Task: estimate the ML-DFT (r2SCAN) result for rhombohedral Al3Cr16Ga2V24 in R-3m.
Answer: bandwidth of hyperbolic dispersion 0.000 eV

Task: estimate the ML-r²SCAN shifted to the HSE06 gap result for monoclinic Hf2Li6O7 in C2/c.
Answer: η_max of an ideal 0.5 μm thick solar cell (direct transitions only) 0.1 %